cubic GeN2 (space group Pa-3), substitutional tungsten on the germanium site (W_Ge) by an ML model of the study of a defect (r²SCAN, against HSE06's band edges) (remark: further charges may be stable) -> ΔHf of the defect at EF = E_VBM + Eg/2 in its most favorable growth limit 2.40 eV
trigonal VScFe2O4 (space group P-3m1), scandium on the vanadium site (Sc_V), growth conditions giving the lowest defect formation energy by ML-r²SCAN with HSE06 band edges (remark: further charges may be stable) -> formation energy ΔEf with the Fermi level at the center of the bandgap 0.42 eV
monoclinic ZnH2C4O4 (space group C2/c), substitutional silver on the zinc site (Ag_Zn) by an ML model of the study of a defect (r²SCAN, against HSE06's band edges) (remark: further charges may be stable) -> ΔHf of the defect at EF = E_VBM + Eg/2 in its most favorable growth limit 1.88 eV
WMo3Se8 (space group P-6m2), Se vacancy, in the growth that favours it most by ML-r²SCAN+rVV10 with HSE06 band edges (remark: further charges may be stable) -> formation energy ΔEf with the Fermi level at the center of the bandgap 2.05 eV